Learned estimates of DFT results for possibly hypothetical materials (not first-principles results):

We ran ML-r2SCAN on a neutral gallium monovacancy in Sr3GaP3 [P6_3/m, hexagonal] (Ga-rich) and found that its E_f is 3.14 eV.

We ran ML-r2SCAN+rVV10 on a neutral tellurium monovacancy in LiCd2InTe4 [I-42m, tetragonal] (Te-rich) and found that its E_f is 2.47 eV.

We ran ML-r2SCAN on a neutral cobalt monovacancy in Fe4Co4Pt4GeSi3 [Cmmm, orthorhombic] (Co-rich) and found that its E_f is 0.45 eV.

When a neutral scandium monovacancy in Sc8Fe [P2/c, monoclinic] (Sc-rich) is calculated with ML-r2SCAN, the E_f is 1.52 eV.